Calculated results with some random noise added

compound; space group; system; method; remark; result
corundum (Al2O3); -; Hf_Al-Y_Al; approximate HSE06; some electrons of Hf_Al–Y_Al(-2) may be the host's own; ε(2−/−) − Ev 7.35 eV
Si2N2O; Cmc21; interstitial In diffusion, orthorhombic, q=+1; approximate HSE06; -; energy barrier for migration along [0 0 1] 1.1 eV
tetragonal rutile SnO2; -; Ca_Sn defect; approximate HSE06; the host may rearrange around Ca_Sn(+2); Ec − ε(+/2+) 2.81 eV
C; Fd-3m; Ge on C's site next to Mg on C's site; approximate HSE06; -; pair binding energy (neutral defects, energy released on pairing) 2.41 eV
β-Ga2O3; C2/m; In on Ga's site next to S on O's site; approximate HSE06; "In_Ga–S_O(+4) may not be converged; S_O(+4) may not be converged; the host may rearrange around S_O(+4)"; pair binding energy ((In_Ga–S_O)⁴⁺ from In_Ga⁰ + S_O⁴⁺, energy released on pairing) 0.25 eV
copper oxide Cu2O; Pn-3m; interstitial P diffusion, cuprite, q=+1; approximate HSE06; At the highest saddle the closed shell isn't the lowest electronic state; migration energy (Em) for three-dimensional transport 1.42 eV
monoclinic HfO2; P21/c; La_Hf-Sr_Hf; approximate HSE06; the host may rearrange around La_Hf–Sr_Hf(-1); ε(3−/−) − Ev 2.18 eV
2H-WSe2; P63/mmc; N_Se-N_Se; approximate HSE06; N_Se–N_Se(-2) has its parts in two layers; pair binding energy (Fermi energy at mid-gap, energy released on pairing) 0.39 eV
4H-SiC; P63mc; P on Si's site next to interstitial O; approximate HSE06; -; pair binding energy ((P_Si–O_i)⁺ from P_Si⁺ + O_i⁰, energy released on pairing) 0.17 eV
titanium oxide TiO2; I41/amd; interstitial Pt diffusion, anatase, q=+2; approximate r2SCAN; -; migration energy (Em) for three-dimensional transport 1.53 eV
ZrO2; P21/c; Ag migration by the interstitial mechanism, monoclinic, charge +1; approximate HSE06; -; migration energy (Em) for three-dimensional transport 2.12 eV
cubic Sc2O3; -; Al_Sc-Zr_Sc; approximate HSE06; -; pair binding energy ((Al_Sc–Zr_Sc)⁻ from Al_Sc⁰ + Zr_Sc⁻, energy released on pairing) 0.36 eV